Surrogate-model predictions

hexagonal YB₂ (11-20)/tetragonal CuGaSe₂ (110) interface by estimated r2SCAN+rVV10 (remark: this method failed a lab check: work of separation) => work of separation 2.1 J/m²
hexagonal Nb₃Te₄ (10-10)/orthorhombic IrGe (001) interface by estimated r2SCAN+rVV10 => work of separation 1.7 J/m²
hexagonal YCu₅ (0001)/cubic SrMg (111) interface by estimated r2SCAN+rVV10 => work of separation 2.1 J/m²
Cu3Au-type VIr₃ (110)/orthorhombic V₆Si₅ (011) interface by estimated r2SCAN+rVV10 => work of separation 4.8 J/m²
C2/m CoGe(100) on C2/m TaTe2(20-1) by estimated r2SCAN+rVV10 => work of separation 0.9 J/m²
orthorhombic Bi₂MoO₆ (120)/tetragonal Ba₄Sb₂O (101) interface by estimated r2SCAN+rVV10 => work of separation 1.4 J/m²
cubic TiN (100)/cubic PbS (111) interface by estimated r2SCAN+rVV10 (remark: this method failed a lab check: work of separation) => work of separation 0.5 J/m²
cubic NiAl (110)/orthorhombic Ag₂SeO₄ (001) interface by estimated r2SCAN+rVV10 (remark: this method failed a lab check: work of separation) => work of separation 2.2 J/m²
tetragonal Zr₂Ni (110)/tetragonal WSi₂ (110) interface by estimated r2SCAN+rVV10 => work of separation 4.1 J/m²
tetragonal AlInAs₂ (112) [zincblende (110)]/cubic perovskite KMgH₃ (110) interface by estimated r2SCAN+rVV10 => work of separation 1.1 J/m²
tetragonal Nb₃B₂ (111)/hexagonal Tc (10-10) interface by estimated r2SCAN+rVV10 => work of separation 5.7 J/m²
Fm-3m BaO(100) on R-3m LaCuO2(01-12) by estimated r2SCAN+rVV10 => work of separation 0.9 J/m²
film of Al (111) on NbB (111) by estimated r2SCAN+rVV10 (remark: this method has passed no lab check, and failed one on pairs that react) => work of separation 3.3 J/m²
film of Be (0001) on Al-terminated V₂AlC (0001) by estimated r2SCAN+rVV10 (remark: this method has passed no lab check, and failed one on pairs that react) => work of separation 2.6 J/m²
orthorhombic ScAlN₂ (100) [wurtzite (11-20)]/rhombohedral RbLuO₂ (0001) interface by estimated r2SCAN+rVV10 => work of separation 0.6 J/m²
L12 Ni₃Si (110)/cubic NaBr (110) interface by estimated r2SCAN+rVV10 (remark: this method failed a lab check: work of separation) => work of separation 1 J/m²